RaTa8O14 in Pbam
functional: ML-r2SCAN
average lattice thermal conductivity κ_L at 300 K without isotope scattering (Boltzmann transport equation, r2SCAN): 9.6 W/(m·K)

Pd/GaAs(110) stack
functional: ML-r2SCAN
specific interface energy γ_i: -1.49 J m-2